{"formula": "O7ReY3", "sg": "C222_1", "xc": "ML-r2SCAN and HSE06", "size of hydrostatic d [pC/N]": 0.00}
{"formula": "KO8S2Sb", "sg": "P2_1/c", "xc": "ML-r2SCAN with spin–orbit coupling", "r2SCAN gap with the coupling [eV]": 4.84}
{"formula": "Cs4F12Fe2FrK", "sg": "P-1", "xc": "ML-r2SCAN with spin–orbit coupling", "r2SCAN gap with the coupling [eV]": 3.07}
{"formula": "CrLa3O18Te6", "sg": "P312", "xc": "ML-r²SCAN", "magnetisation [T]": 0.075}
{"formula": "CdF7MoTl", "sg": "P-1", "xc": "ML-r2SCAN+U", "elastic constant (C11) [GPa]": 57}
{"formula": "O3SnZn", "sg": "R3c", "case": "F atom occupying an O lattice site (FO)", "xc": "ML-r2SCAN with HSE06 band edges", "remark": "further charges may be stable", "transition level below conduction band (+1/0) [eV]": 0.00}
{"formula": "Li2Nb3S12Ta3", "sg": "P6_322", "xc": "ML-r²SCAN", "absorption of a small sphere in water (700 to 1350 nm) [μm²/μm³]": 1.18}
{"formula": "I4/mmm TaNi2(110) on Cmcm KCuO2(110)", "xc": "ML-r2SCAN+rVV10 with HSE06 band edges", "remark": "this method failed a lab check", "hole barrier [eV]": 2.58}
{"formula": "HK2O4P", "sg": "P3m1", "xc": "ML-r²SCAN", "hole mass (along c) [m_e]": 10.5}
{"formula": "Si0.09375Ge0.90625–Si0.96875Ge0.03125 heterointerface, coherently strained to (001)-oriented In0.1875Ga0.8125P", "xc": "ML-HSE06 with spin–orbit coupling", "estimated first layer's gap [eV]": 0.77}
{"formula": "InK4Ta2Te16V", "sg": "R3m", "xc": "ML-r²SCAN", "magnetic moment [μB per atom]": 0.001}
{"formula": "As12LaOs4", "sg": "Im-3", "xc": "ML-r²SCAN", "rms Fermi velocity [×10⁵ m/s]": 1.99}
{"formula": "CH6ClN2NaO2", "sg": "Pmn2_1", "xc": "ML-r²SCAN", "vibrational free energy (298 K) [meV/atom]": 169}
{"formula": "CsN2NaO6", "sg": "C2/m", "xc": "ML-r²SCAN", "transverse sound speed [km/s]": 1.72}
{"formula": "PdSeI2", "sg": "P-1", "xc": "ML-r2SCAN+rVV10", "electron density of states mass [m_e]": 1.25}
{"formula": "Al2PdPt", "sg": "Im-3m", "xc": "ML-r²SCAN", "transverse sound speed [km/s]": 2.24}
{"formula": "Sr3CeMgS6", "sg": "R-3c", "xc": "ML-r2SCAN+rVV10 shifted to the HSE06 gap", "refractive index at 589 nm (across c)": 2.55}
{"formula": "TiVB4", "sg": "Immm", "xc": "ML-r²SCAN", "rms Fermi velocity [×10⁵ m/s]": 5.38}
{"formula": "UBr2I2", "sg": "C2/m", "xc": "ML-r2SCAN+rVV10", "isochoric specific heat at 298 K [J/(g K)]": 0.189}
{"formula": "Bi2La2PSr2", "sg": "I4/mmm", "xc": "ML-r2SCAN+rVV10", "sunlight absorbed by an opaque piece [%]": 64.0}
{"formula": "CsRbMnBr4", "sg": "P21/m", "xc": "ML-r2SCAN+U+rVV10", "distance to the next conduction band of its spin [eV]": 0.35}
{"formula": "MgMn2ThO6", "sg": "R3", "xc": "ML-r2SCAN+U shifted to the HSE06 gap", "onset of direct absorption at 10 per μm [eV]": 1.96}
{"formula": "ScNaGeAl", "sg": "R3", "xc": "ML-r²SCAN", "hydrostatic bulk modulus [GPa]": 52}
{"formula": "CoRhSb", "sg": "F-43m", "xc": "ML-r²SCAN", "reflectance (650 nm) [%]": 56.0}